Surrogate-model predictions (not calculations).

[ML-r2SCAN] Eu2Ga6Co10Bi3Ir24 [C2/m, no. 12]: ratio of absorption cross-section to particle volume for a small sphere suspended in water at wavelengths of 400 to 700 nm = 12 μm²/μm³
[ML-r²SCAN+rVV10] Mo3Te4Se2 [P-6m2]: predicted derivative of the band gap with respect to ln V = -0.9 eV
[ML-r2SCAN] Ni2AgRu2C4 [C2/m]: luminous transmittance of a 10 nm thick film = 23 %
[ML-r2SCAN] C14H13N3O [P21, no. 4]: phonon free energy F_ph(1000 K) = 44 meV atom⁻¹
[ML-r2SCAN] Y4Zn8Ir3Rh [P4/mmm, no. 123]: calculated density = 9 g/cc
[ML-r2SCAN] AlNbO4 [P2/c], at 300 K: median heat-carrier MFP = 28 nm
[ML-r²SCAN+U] SrGa3NiCoO8 [Cmmm, no. 65]: magnetic ordering temperature in the mean-field approximation = 28 K
[ML-r²SCAN+rVV10 with HSE06 band edges] film of CuCl(110) on ZnO(11-20): barrier height for electrons going from ZnO to CuCl = 1.3 eV